Estimates for ideal, clean interfaces

[ML-r2SCAN+rVV10] R-3m Bi (0001)/P4/mbm YB4 (100): work of separation = 1.48 J/m²
[ML-r2SCAN+rVV10] P213 CoSi(111) on Cmcm BaPd(010): work of separation = 2.18 J/m²
[ML-r2SCAN+rVV10] Fm-3m CoO (100)/I41/amd HfSiO4 (110): work of separation = 1.07 J/m²
[ML-r2SCAN+rVV10] Ga (010)–α-MoB-type WB (110) interface (remark: this method has passed no lab check, and failed one on pairs that react): work of separation = 2.37 J/m²